Surrogate-model predictions

* monoclinic hafnia, Si dopant on a Hf site paired with Na at an interstitial site: ML-estimated HSE06 binding energy of the complex ((Si$_{Hf}$-Na$_{i}$)$^{1-}$ from Si$_{Hf}^{2-}$ + Na$_{i}^{1+}$, > 0 is attractive) 1.35 eV